ML-hybrid DFT (HSE06) predicts that the (10-1) facet of Y2CoRhO6 in No. 14 (from the bulk band edges) has an ionisation energy of 5.75 eV.
ML-DFT (r2SCAN) gives LaPdSn2 in No. 63 (remark: without LO-TO splitting) a top zone-centre optical mode of 193 cm⁻¹.
ML-DFT (r2SCAN) gives YCu5S4 in Immm an average LTC at 300 K excluding isotope scattering, from r2SCAN Boltzmann transport calculations of 1.01 W/(m K).
ML-r2SCAN+rVV10 gives amorphous tin indium magnesium oxide (In/(Sn+In+Mg) = 0.35, Mg/(Sn+In+Mg) = 0.26) (remark: a learned potential made the glass) a mass density of 6.07 g/cm3.
ML-DFT (r2SCAN) predicts that the Y/a-ZrO2 interface (remark: a learned potential made the glass; this method failed a lab check) has an effective metal work function of 3.58 eV.
ML-DFT (r2SCAN) predicts that Cs3RbSc12Hf8N24 in No. 164 has an estimated Eg of 0.77 eV.
ML-DFT (r2SCAN) gives Fe-Co-B-C metallic glass (29 at.% Co, 14 at.% B and 9 at.% C, balance Fe) (remark: a learned potential made the glass) a mass density of 7.65 g/cm3.
ML-hybrid DFT (HSE06) gives RbNaCa2H2F4 in No. 123 an estimated Eg of 5.70 eV.
ML-DFT (r2SCAN) predicts that HfSiTe4 in Pmna (remark: without LO-TO splitting) has a top zone-centre optical mode of 367 cm⁻¹.
ML-DFT (r2SCAN) predicts that the (310) facet of V4Si in No. 87 has a specific surface energy of 2.59 J/m^2.
ML-DFT (r2SCAN) predicts that the a-SiO2/a-HfO2 heterostructure with a ternary oxide interlayer of 75 cation% Sc and 25 cation% Pm (remark: a learned potential made the glass; this method failed a lab check; the HfO2 is largely crystalline) has a threshold voltage shift of -0.244 V.
ML-r2SCAN+rVV10 predicts that BaSrZnAs2 in No. 36 has an effective mass of a hole (m*h) of 0.44 mₑ.
ML-r2SCAN+rVV10 predicts that TeW7SeS12 in Cm (temperature: 300) has an average LTC at 300 K excluding isotope scattering, from r2SCAN Boltzmann transport calculations of 46 W/(m K).
ML-r2SCAN+rVV10 on a learned potential's paths predicts that diffusion of interstitial tellurium in MgHgTe2 in No. 26 (path: the easiest) has an activation energy for migration of 0.21 eV.
ML-DFT (r2SCAN) predicts that TiHf in No. 109 has a plasma frequency ωp of 3.03 eV.
ML-DFT (r2SCAN) gives Lu2ZnO4 in No. 70 (remark: without LO-TO splitting) a top zone-centre optical mode of 653 cm⁻¹.
ML-DFT (r2SCAN) predicts that amorphous lithium silicon aluminum oxide (Si/(Li+Si+Al) = 0.33, Al/(Li+Si+Al) = 0.32) (remark: a learned potential made the glass) has a zero-frequency dielectric constant of 6.52.
ML-HSE06 + spin-orbit coupling gives an AlxGa1−xSb (x = 0.5625)/In0.375Al0.625As0.6875Sb0.3125 heterostructure on GaSb(001) (remark: this method failed a lab check) a valence band offset ΔEv (positive if lower in the second layer) of 0.30 eV.
ML-hybrid DFT (HSE06) gives the (11-20) facet of RbN3 in No. 166 (from the bulk band edges) an ionisation energy of 5.41 eV.
ML-hybrid DFT (HSE06) predicts that Mg3Lu2O6 in No. 139 has an estimated Eg of 3.95 eV.
ML-hybrid DFT (HSE06) gives the Li_i defect in Hg2Ge2AsP3 in No. 5 (remark: further charges may be stable) a (+/0) thermodynamic transition level above the valence band edge of 0.48 eV.
ML-DFT (r2SCAN) gives Mg2In5Bi in No. 55 a formation enthalpy of -0.04 eV per atom.
ML-RPBE predicts that the (100) surface of Y2CoGe in P21/m has a chlorine adsorption energy calculated with the RPBE functional of -2.57 eV.
ML-DFT (PBEsol) predicts that the (100) facet of Ca4MgZrPd3Pt3 in No. 71 has a work function φ of 3.31 eV.
ML-hybrid DFT (HSE06) gives the Si_In defect in InAlTe3 in No. 9 (remark: further charges may be stable) a (+/0) thermodynamic transition level above the valence band edge of 1.20 eV.
ML-r2SCAN+rVV10 gives the (10-11) facet of BaHg2Te2 in No. 164 (from the bulk band edges) an ionisation energy of 4.34 eV.
ML-DFT (r2SCAN) gives Y2Ti2O5S2 in No. 139 an electron band mass of 0.88 mₑ.
ML-HSE06 + spin-orbit coupling predicts that a CdSe/Al0.9375Ga0.0625As0.5Sb0.5 heterostructure on GaAs(001) (remark: this method failed a lab check) has a valence band offset ΔEv (positive if lower in the second layer) of -0.96 eV.
ML-DFT (r2SCAN) gives the neutral v_As defect in NbV3SiGeAs4 in No. 129 (under arsenic-rich conditions) a defect formation energy of 2.02 eV.
ML-DFT (r2SCAN) gives CaZnTeS in R3m (at 300 K) a lattice thermal conductivity κ_pure of isotopically pure material of 3.7 W/(m K).
ML-r2SCAN+U predicts that In9Si12Sn3W2O48 in No. 2 (remark: without LO-TO splitting) has a top zone-centre optical mode of 1082 cm⁻¹.
ML-HSE06 + spin-orbit coupling predicts that a Si1−xSnx (x = 0.125)/Al0.375Ga0.625As0.75Sb0.25 heterostructure on Si0.25Ge0.75(110) (remark: this method failed a lab check) has a valence band offset ΔEv (positive if lower in the second layer) of -0.14 eV.